Estimated by a model fitted to DFT

estimated HSE06 hybrid DFT run on monoclinic HfO2, Ni–vacancy complex (Ni(i)–v(O)) finished: binding energy of the complex for v(O)⁺² + Ni(i)⁺² ⇌ (v(O)–Ni(i))⁺⁴ (> 0 is attractive) = -0.58 eV
surrogate HSE06 hybrid DFT run on SiC (P63mc), Sr migration by the vacancy mechanism, 4H, on Si's site, paired with a vacancy of Si, charge -2 finished: migration barrier = 4.19 eV
ML-predicted HSE06 hybrid DFT run on monoclinic ZrO2 (P21/c), B on Zr's site next to F on O's site (remark: shallow levels aren't counted) finished: (−1/−2) thermodynamic transition level above the valence band edge = 4.95 eV